Machine-learning estimates, not calculations

| Compound | Functional | Work of separation [J m-2] |
|---|---|---|
| Si2CN4 (100)/KAlF4 (001) | surrogate r²SCAN+rVV10 | 0.17 |
| P63/mmc MgMoN2(10-10) on R-3c InF3(01-12) | surrogate r²SCAN+rVV10 | 1.67 |